Machine-learning estimates, not calculations

baddeleyite-type HfO$_2$, N–Ni complex (N$_{\mathrm{i}}$–Ni$_{\mathrm{i}}$) / ML-estimated DFT-HSE06 / binding energy of the complex (positive = bound) for (N$_{\mathrm{i}}$–Ni$_{\mathrm{i}}$)[5+] from N$_{\mathrm{i}}$[2+] + Ni$_{\mathrm{i}}$[3+]: -1.01 eV
4H-SiC, Ga–Na complex (Ga$_{\mathrm{Si}}$–Na$_{\mathrm{i}}$) / ML-DFT-HSE06 / binding energy of the complex (positive = bound) for (Ga$_{\mathrm{Si}}$–Na$_{\mathrm{i}}$)[0] from Ga$_{\mathrm{Si}}$[-] + Na$_{\mathrm{i}}$[+]: 0.67 eV